Surrogate-model predictions

ML-r²SCAN+rVV10 run on film of GdAlO3(100) on cubic ZnS(110) finished: work of interfacial separation = 1.52 J m-2
ML-r²SCAN+rVV10 run on Li(110)/GaPO4(01−12) (berlinite type) interface (remark: this method failed a lab check: a work of adhesion's change between two substrates) finished: work of separation (WoS) = 2.36 J m-2
ML-r²SCAN+rVV10 run on film of RuAl(100) on PdS(001) (remark: this method failed a lab check: work of separation) finished: work of interfacial separation = 3.49 J m-2
ML-r²SCAN+rVV10 run on Ir(111)/BaWO4(101) (scheelite type) interface (remark: this method failed a lab check: a work of adhesion's change between two substrates) finished: work of separation (WoS) = 0.63 J m-2
ML-r²SCAN+rVV10 run on film of IrSi(011) on CaAgP(10-10) (remark: this method failed a lab check: work of separation) finished: work of interfacial separation = 2.12 J m-2
ML-r²SCAN+rVV10 run on Re(0001)/TiO2-terminated BaTiO3(001) (cubic perovskite type) interface (remark: this method failed a lab check: a work of adhesion's change between two substrates) finished: work of separation (WoS) = 2.15 J m-2
ML-r²SCAN+rVV10 run on Cmcm Sr3Sn2O7(100) on Fm-3m SrO(100) finished: work of interfacial separation = 0.63 J m-2
ML-r²SCAN+rVV10 run on film of Nb3B4(001) on TaON(11-1) (remark: this method failed a lab check: work of separation) finished: work of interfacial separation = 3.15 J m-2